Estimated by a model fitted to DFT

| formula | method | remark | W_sep [J m-2] |
|---|---|---|---|
| R-3m UO2F2(0001) on P41212 SiO2(001) | ML-estimated r2SCAN+rVV10 | - | 1.17 |
| face-centered cubic Au (110)/tetragonal YSi2 (101) | ML-estimated r2SCAN+rVV10 | - | 2.68 |
| tetragonal CuAu (101)/tetragonal SrS2 (100) | ML-estimated r2SCAN+rVV10 | this method failed a lab check: work of separation | 1.2 |
| hexagonal MnSb (10-11)/hexagonal Sc5Si3 (0001) | ML-estimated r2SCAN+rVV10 | - | 2.48 |
| cubic Laves phase YNi2 (100)/cubic AuZn (100) | ML-estimated r2SCAN+rVV10 | - | 3.19 |
| trigonal IrGe4 (0001)/B2 NdZn (111) | ML-estimated r2SCAN+rVV10 | - | 2.8 |
| cubic HfRu (110)/cubic SiC2N4 (111) | ML-estimated r2SCAN+rVV10 | this method failed a lab check: work of separation | 1.86 |
| Fd-3m YNi2(100) on P63mc CdS(11-20) | ML-estimated r2SCAN+rVV10 | this method failed a lab check: work of separation | 2.46 |